Estimated by a model fitted to DFT

Q: What does estimated r2SCAN+rVV10 give for the SmRh(110)/PtIn2(111) interface?
A: The interface separation energy is 1.97 J m-2.